- Ca2Ni3O8 in C2/m: ML-HSE06 hybrid DFT optical dielectric constant 6.09
- Zr$_{2}$Fe$_{3}$Ir in R$\bar{3}$m, Fe and Ir on each other's sites, charge: 0: ML-r2SCAN meta-GGA E$_{f}$ (close antisite pair) 0.34 eV
- RbLiMnI$_{4}$ in I$\bar{4}$: ML-HSE06 hybrid DFT optical dielectric constant 3.15
- AlGa2As3 in Cc, (11-1) surface: ML-r2SCAN meta-GGA ionisation energy 5.32 eV
- In$_{2}$AsP(001) with a WP$_{2}$ overlayer: ML-r2SCAN meta-GGA interfacial energy γ 1.42 J m⁻²
- LaY$_{2}$Si$_{6}$N$_{11}$ in P4bm: ML-r2SCANh static k value 14.0
- AlGaN$_{2}$(10$\bar{1}$0) with a Sc$_{5}$Si$_{3}$ overlayer: ML-r2SCAN meta-GGA interfacial energy γ -0.23 J m⁻²
- amorphous La37Al29Y23Hf11 oxide: ML-r2SCAN+rVV10 (remark: a learned potential made the glass) Young's modulus 102 GPa
- BaNd$_{5}$AsSe$_{7}$ in Amm2: ML-r2SCAN+D4 bulk modulus 56 GPa
- CaWO$_{4}$(001) with an Al$_{3}$Sc(111) overlayer: ML-r2SCAN+rVV10 (remark: this method failed a lab check) interface separation energy 0.77 J m⁻²
- melt-quenched amorphous Al$_{64}$Ga$_{26}$Ti$_{10}$ (at.%): ML-r2SCAN meta-GGA (remark: a learned potential made the glass) energy of formation from the elements -0.04 eV atom⁻¹
- Mn3Fe15Ge10Rh2 in P-4, (120) surface: ML-r2SCAN meta-GGA vacuum work function 4.49 eV